C18H32Cl2N2O4 in P-1, No. 2
functional: ML-DFT-HSE06
electronic permittivity: 2.50

Nb2Ga4PbO13 in C2/m
functional: ML-DFT-r2SCAN
electronic permittivity by r2SCAN: 4.66

In4Au2O9 in Pbcn, No. 60
functional: ML-DFT-r2SCAN
electronic permittivity by r2SCAN: 5.25

DySb3Se6 in P2_1/m, No. 11
functional: ML-r²SCAN and r²SCAN+rVV10
electronic permittivity: 12.0

Cs3GeO3 in P2_1/c, No. 14
functional: ML-r²SCANh
electronic permittivity: 3.12

Rb2AgI3 in Pnma, No. 62
functional: ML-DFT-HSE06
electronic permittivity: 3.32

Sc23MoSe24S24 in P1, No. 1
functional: ML-DFT-HSE06
electronic permittivity: 7.88

K3Sm2Ag3B4O12 in P-1, No. 2
functional: ML-DFT-HSE06
electronic permittivity: 3.13